Machine-learning estimates, not calculations

{"formula": "GdAlO3(100)/c-BN(110) interface", "xc": "ML-estimated r2SCAN+rVV10", "work of separation [J/m²]": 2.04}
{"formula": "Ni(001)–C54-type TiSi2(010) interface", "xc": "ML-estimated r2SCAN+rVV10", "remark": "this method has passed no lab check, and failed one on pairs that react", "work of separation [J/m²]": 4.87}
{"formula": "P4/mmm FePt(101) on Fm-3m Rh(100)", "xc": "ML-estimated r2SCAN+rVV10", "work of separation [J/m²]": 4.32}
{"formula": "Al5C3N(0001)/ZnTe(111)B interface", "xc": "ML-estimated r2SCAN+rVV10", "work of separation [J/m²]": 0.46}
{"formula": "TiAl3(112)/CdP2(100) interface", "xc": "ML-estimated r2SCAN+rVV10", "remark": "this method failed a lab check: work of separation", "work of separation [J/m²]": 1.56}
{"formula": "NiB(111)/AgCl(110) interface", "xc": "ML-estimated r2SCAN+rVV10", "remark": "this method failed a lab check: work of separation", "work of separation [J/m²]": 1.21}
{"formula": "Mo2N(001)/V5Si3(110) interface", "xc": "ML-estimated r2SCAN+rVV10", "work of separation [J/m²]": 4.34}
{"formula": "MgO(100)/Rb2Se(111) interface", "xc": "ML-estimated r2SCAN+rVV10", "work of separation [J/m²]": 0.24}
{"formula": "F-43m NiMnSb(100) on Pm-3m Pd3Sn(111)", "xc": "ML-estimated r2SCAN+rVV10", "work of separation [J/m²]": 2.84}
{"formula": "Ga2Se3(010)/RbNdO2(10-14) interface", "xc": "ML-estimated r2SCAN+rVV10", "work of separation [J/m²]": 0.82}
{"formula": "TaSb2(10-1)/PdCu3(100) interface", "xc": "ML-estimated r2SCAN+rVV10", "work of separation [J/m²]": 2.02}
{"formula": "ZrMo2(100)/ZnGa2Se4(100) interface", "xc": "ML-estimated r2SCAN+rVV10", "remark": "this method failed a lab check: work of separation", "work of separation [J/m²]": 2.81}
{"formula": "Ta2C(01-11)/ScNiSb(110) interface", "xc": "ML-estimated r2SCAN+rVV10", "remark": "this method failed a lab check: work of separation", "work of separation [J/m²]": 2.56}
{"formula": "Rb2Te(111)/K3AuO(110) interface", "xc": "ML-estimated r2SCAN+rVV10", "work of separation [J/m²]": 0.39}
{"formula": "Pd7Se4(010)/BeSe(110) interface", "xc": "ML-estimated r2SCAN+rVV10", "remark": "this method failed a lab check: work of separation", "work of separation [J/m²]": 1.01}
{"formula": "HfRu(110)/Ti3SiC2(10-12) interface", "xc": "ML-estimated r2SCAN+rVV10", "work of separation [J/m²]": 4.01}
{"formula": "Sr3GaN3(0001)/CoAsS(010) interface", "xc": "ML-estimated r2SCAN+rVV10", "work of separation [J/m²]": 0.79}
{"formula": "P6/mmm YSi2(10-10) on P-3m1 Li2CeP2(10-11)", "xc": "ML-estimated r2SCAN+rVV10", "remark": "this method failed a lab check: work of separation", "work of separation [J/m²]": 1}
{"formula": "HfB12(111)/Fe2O3(0001) interface", "xc": "ML-estimated r2SCAN+rVV10", "remark": "this method failed a lab check: work of separation", "work of separation [J/m²]": 2.29}
{"formula": "YF3(010)/cubic CuI(100) interface", "xc": "ML-estimated r2SCAN+rVV10", "work of separation [J/m²]": 0.22}
{"formula": "Pm-3m ScPt(111) on P-3m1 PdTe2(0001)", "xc": "ML-estimated r2SCAN+rVV10", "work of separation [J/m²]": 2.13}
{"formula": "Ru(0001)–Sr-terminated SrZrO3(010) interface", "xc": "ML-estimated r2SCAN+rVV10", "remark": "this method failed a lab check: a work of adhesion's change between two substrates", "work of separation [J/m²]": 1.11}
{"formula": "In(101)/Ti3InN(110) interface", "xc": "ML-estimated r2SCAN+rVV10", "work of separation [J/m²]": 2.8}
{"formula": "Pna21 ZnCl2(110) on Pmn21 Cu2CdSiS4(110)", "xc": "ML-estimated r2SCAN+rVV10", "work of separation [J/m²]": 0.33}
{"formula": "Ta2Se3(10-1)/HgCdTe2(001) [zincblende (100)] interface", "xc": "ML-estimated r2SCAN+rVV10", "remark": "this method failed a lab check: work of separation", "work of separation [J/m²]": 0.31}
{"formula": "WTe2(001)/SrAg5(11-21) interface", "xc": "ML-estimated r2SCAN+rVV10", "work of separation [J/m²]": 0.86}
{"formula": "Im-3m Li(110) on Fm-3m SnTe(100)", "xc": "ML-estimated r2SCAN+rVV10", "remark": "this method failed a lab check: work of separation", "work of separation [J/m²]": 1.26}
{"formula": "MgAg(110)/TaP(103) interface", "xc": "ML-estimated r2SCAN+rVV10", "work of separation [J/m²]": 1.84}
{"formula": "I4/mmm NbPd3(101) on Cmce LaOS(110)", "xc": "ML-estimated r2SCAN+rVV10", "remark": "this method failed a lab check: work of separation", "work of separation [J/m²]": 2.52}
{"formula": "V8N(110)/Ti3AlC(100) interface", "xc": "ML-estimated r2SCAN+rVV10", "work of separation [J/m²]": 4.24}
{"formula": "P63/mmc Ho(0001) on R-3 CrCl3(0001)", "xc": "ML-estimated r2SCAN+rVV10", "remark": "this method failed a lab check: work of separation", "work of separation [J/m²]": 1.21}
{"formula": "Y2C(0001)/K2UO4(001) interface", "xc": "ML-estimated r2SCAN+rVV10", "remark": "this method failed a lab check: work of separation", "work of separation [J/m²]": 1.28}